Surrogate-model predictions

cubic LaZn (111)/cubic YMg (110) was studied in estimated r²SCAN+rVV10, where its work of separation equals 1.86 J/m².
Within estimated r²SCAN+rVV10, cubic CoCr$_{2}$O$_{4}$ (110)/rhombohedral RbTbS$_{2}$ (10$\bar{1}$4) is found to have a work of separation of 0.96 J/m².
Within estimated r²SCAN+rVV10, rhombohedral PtTe (0001)/B1 LiF (100) (remark: this method failed a lab check: work of separation) is found to have a work of separation of 0.22 J/m².
hexagonal Hf (0001)/L12 TmIn$_{3}$ (111) was studied in estimated r²SCAN+rVV10, where its work of separation equals 2.96 J/m².
Within estimated r²SCAN+rVV10, hexagonal Mg (10$\bar{1}$0)/hexagonal Nb$_{3}$S$_{4}$ (10$\bar{1}$0) is found to have a work of separation of 1.31 J/m².
a NiAl (110) coating on rutile-structured GeO$_{2}$ (100) was studied in estimated r²SCAN+rVV10 (remark: this method failed a lab check: a work of adhesion's change between two substrates), where its work of separation equals 1.02 J/m².
Pu2C3-type Y$_{2}$C$_{3}$ (110)/tetragonal CuInSe$_{2}$ (110) was studied in estimated r²SCAN+rVV10 (remark: this method failed a lab check: work of separation), where its work of separation equals 2 J/m².
Within estimated r²SCAN+rVV10, zinc-blende BN (110)/rhombohedral KSmS$_{2}$ (0001) is found to have a work of separation of 0.33 J/m².
Within estimated r²SCAN+rVV10, Pnma NdRhO3(100) on I-43d Th3P4(110) is found to have a work of separation of 2.8 J/m².
I-43d Y2C3(110) on P63/mmc Tc(10-10) was studied in estimated r²SCAN+rVV10, where its work of separation equals 3.08 J/m².
orthorhombic PtSi (101)/cubic PbF$_{2}$ (111) was studied in estimated r²SCAN+rVV10 (remark: this method failed a lab check: work of separation), where its work of separation equals 0.7 J/m².
Within estimated r²SCAN+rVV10, orthorhombic CoB (001)/cubic CeO$_{2}$ (111) (remark: this method failed a lab check: work of separation) is found to have a work of separation of 1.84 J/m².
Within estimated r²SCAN+rVV10, cubic SnF$_{3}$ (100)/orthorhombic RuAs$_{2}$ (101) is found to have a work of separation of 0.65 J/m².
Within estimated r²SCAN+rVV10, P63/mmc Nb2AlC(0001) on Pnma CaSnO3(001) (remark: this method failed a lab check: work of separation) is found to have a work of separation of 4.2 J/m².
Within estimated r²SCAN+rVV10, a Li (110) coating on Mo$_{2}$B (101) (remark: this method has passed no lab check, and failed one on pairs that react) is found to have a work of separation of 2.29 J/m².
Pnma HfSi(210) on P21/m HfS3(001) was studied in estimated r²SCAN+rVV10 (remark: this method failed a lab check: work of separation), where its work of separation equals 0.93 J/m².
cubic LaMg (100)/rhombohedral perovskite LaCuO$_{3}$ (10$\bar{1}$4) was studied in estimated r²SCAN+rVV10, where its work of separation equals 5.73 J/m².
P213 RhSi(100) on P3221 SiO2(01-11) was studied in estimated r²SCAN+rVV10 (remark: this method failed a lab check: work of separation), where its work of separation equals 1.57 J/m².
Within estimated r²SCAN+rVV10, cubic RhSi (110)/tetragonal ZrAl$_{3}$ (001) is found to have a work of separation of 2.75 J/m².
Cmcm HfGe2(021) on R-3m CuAlO2(01-12) was studied in estimated r²SCAN+rVV10 (remark: this method failed a lab check: work of separation), where its work of separation equals 0.72 J/m².
α-GaF$_{3}$ (0001)/hexagonal Na$_{3}$P (0001) was studied in estimated r²SCAN+rVV10, where its work of separation equals 2.5 J/m².
cubic CoGa (111)/1T-PtTe$_{2}$ (0001) was studied in estimated r²SCAN+rVV10, where its work of separation equals 2.17 J/m².
Within estimated r²SCAN+rVV10, orthorhombic Nb$_{2}$B$_{3}$ (111)/half-Heusler TaRuSb (110) (remark: this method failed a lab check: work of separation) is found to have a work of separation of 3.24 J/m².
Within estimated r²SCAN+rVV10, orthorhombic Mo$_{2}$C (010)/TaN (10$\bar{1}$0) [P$\bar{6}$2m] is found to have a work of separation of 5.1 J/m².
Within estimated r²SCAN+rVV10, tetragonal TiGa$_{3}$ (112)/L12 NbRh$_{3}$ (100) is found to have a work of separation of 4.21 J/m².
tetragonal ZnGa$_{2}$Te$_{4}$ (100)/layered hexagonal MgMoN$_{2}$ (10$\bar{1}$2) was studied in estimated r²SCAN+rVV10, where its work of separation equals 0.86 J/m².
Within estimated r²SCAN+rVV10, hexagonal Hf$_{5}$Si$_{3}$ (10$\bar{1}$1)/cubic YH$_{2}$ (111) is found to have a work of separation of 1.93 J/m².
P63/mmc Sr(0001) on Pnma NdBO3(011) was studied in estimated r²SCAN+rVV10 (remark: this method failed a lab check: work of separation), where its work of separation equals 1.1 J/m².
Within estimated r²SCAN+rVV10, P-Ti$_{3}$AlC (100)/CsCl-type HoRh (111) is found to have a work of separation of 3.47 J/m².
FeB-type TiB (101)/rhombohedral TlSbTe$_{2}$ (11$\bar{2}$0) was studied in estimated r²SCAN+rVV10 (remark: this method failed a lab check: work of separation), where its work of separation equals 2.42 J/m².
Fm-3m K2O(111) on I-42d CuPN2(100) was studied in estimated r²SCAN+rVV10, where its work of separation equals 1.56 J/m².
Within estimated r²SCAN+rVV10, cubic Ni$_{3}$Ge (110)/tetragonal Mo$_{2}$N (001) is found to have a work of separation of 3.86 J/m².